Rough figures, taken from calculations and perturbed at random.

Q: What is the approximate r2SCAN meta-GGA 3D migration barrier for diffusion of interstitial N in Si (charge state -1)? A: 0.26 eV.
Approximate r2SCAN meta-GGA | Mn migration by the vacancy mechanism in W (Im-3m, bcc, on W's site, paired with a vacancy of W) | solute-vacancy binding energy (positive when binding is favorable) | about 0.18 eV
For the migration barrier height along [0 0 1] of In migration by the interstitial mechanism in SnO2 (P42/mnm, rutile, charge +3), approximate HSE06 hybrid DFT yields about 0.5 eV.
Density functional theory with approximate HSE06 + SOC puts the CBO (Hg$_{0.6875}$Cd$_{0.3125}$Se − CdS$_{0.3125}$Se$_{0.6875}$) for CdS0.3125Se0.6875/Hg0.6875Cd0.3125Se on CdS0.125Se0.875(001) at about -0.94 eV.
Within approximate r2SCAN meta-GGA, the migration barrier height along [0 0 1] for diffusion of interstitial B in rutile SnO$_2$ (#136, charge state +3) comes to 1.06 eV.
Method: approximate r2SCAN+rVV10; property: interface separation energy; structure: orthorhombic SiS$_2$(110)/hexagonal CdSe(10-10); value: 0.4 J m-2.
The approximate r2SCAN meta-GGA value of the highest transition-state energy among solute hops for diffusion of the Sc$_\text{In}$-V$_\text{In}$ complex in indium phosphide (InP) (charge state -3) is about 0.33 eV.
